Estimates, from a fitted model

Columns: ML-estimated band gap [eV]; ML-estimated thermal conductivity [W/(m K)]; ML-estimated formation enthalpy [eV per atom]; ML-estimated Debye temperature Θ_D [K]
CsPbC0.9Ba0.1O3F, 4.14 0.74 -1.93 204
GaS4N5, 3.48 4.09 0.36 201
potassium zinc tin selenide (K2Zn3Sn2Se8) (space group C2), 1.98 0.98 -0.82 176
lanthanum chromium indium oxide (La2CrInO6), 2.62 2.96 -3.01 435
lanthanum osmium rhodium iodide (La6Os0.85Rh0.15I10), 0.72 0.56 -1.52 124
Si0.95Sn0.05O2, 7.35 4.51 -3.06 559
AlCo3Se2F7 (space group P-1), 2.60 2.05 -2.23 355
Li2Mg9Si2Ge3O8, 2.51 4.15 -1.97 551